# Properties predicted by machine learning for possibly hypothetical materials

[ML-r²SCAN] MgZnS2 (I-42d): hole density-of-states effective mass = 2.39 m_0
[ML-r²SCAN] CuTiTaO6 (P42nm): hole density-of-states effective mass = 1.63 m_0
[ML-r2SCAN+rVV10] Nb4Tl4CuP5S24 (P1): hole density-of-states effective mass = 6.1 m_0
[ML-r2SCAN+rVV10] monoclinic ErN3O9 (P2_1/c): hole density-of-states effective mass = 12.0 m_0
[ML-r²SCAN] monoclinic AlBaSbO5 (C2/c): hole density-of-states effective mass = 5.0 m_0
[ML-r²SCAN] monoclinic sodium titanium telluride Na2TiTe3 (C2/m): hole density-of-states effective mass = 1.30 m_0
[ML-r2SCAN+rVV10] trigonal Bi2H2Br3Cl (P3m1): hole density-of-states effective mass = 3.58 m_0
[ML-r²SCAN] hexagonal Na3B2H9 (P6_3/mmc): hole density-of-states effective mass = 4.8 m_0
[ML-r²SCAN] orthorhombic cesium lanthanum zinc telluride CsLaZnTe3 (Cmcm): hole density-of-states effective mass = 1.28 m_0
[ML-r²SCAN] monoclinic strontium platinum oxide Sr2Pt3O8 (C2/m): hole density-of-states effective mass = 5.0 m_0
[ML-r2SCAN+rVV10] tetragonal NaRb5O2Te (P4/mmm): hole density-of-states effective mass = 5.8 m_0
[ML-r²SCAN] monoclinic calcium bismuth oxide Ca2Bi2O7 (C2/c): hole density-of-states effective mass = 7.0 m_0
[ML-r²SCAN] monoclinic cadmium copper iridium oxide Cd3CuIrO6 (C2/c): hole density-of-states effective mass = 3.76 m_0
[ML-r2SCAN+U] trigonal potassium strontium fluoride KSrF3 (P31c): hole density-of-states effective mass = 22.4 m_0
[ML-r²SCAN] monoclinic barium silver chromium selenide BaAgCrSe3 (P2_1/m): hole density-of-states effective mass = 1.22 m_0
[ML-r2SCAN+U] tetragonal calcium actinium vanadium oxide CaAcV2O8 (I-4): hole density-of-states effective mass = 7.2 m_0
[ML-r²SCAN] orthorhombic barium scandium silver sulfide BaScAgS3 (Cmcm): hole density-of-states effective mass = 0.88 m_0
[ML-r2SCAN+rVV10] KRbBr2 (P4/mmm): hole density-of-states effective mass = 4.2 m_0
[ML-r²SCAN] MgNb2GeO8 (P2/c): hole density-of-states effective mass = 6.3 m_0
[ML-r²SCAN] monoclinic C11H10O2 (P2_1): hole density-of-states effective mass = 8.2 m_0
[ML-r²SCAN] orthorhombic platinum tin telluride PtSnTe (Pca2_1): hole density-of-states effective mass = 0.77 m_0
[ML-r²SCAN] AlIn3As2P2 (P-1): hole density-of-states effective mass = 1.06 m_0
[ML-r2SCAN+rVV10] orthorhombic cesium silver zinc sulfide CsAgZnS2 (Cmme): hole density-of-states effective mass = 1.33 m_0
[ML-r2SCAN+U] trigonal W5Ru5Co3Sr2O30 (P-31c): hole density-of-states effective mass = 5.3 m_0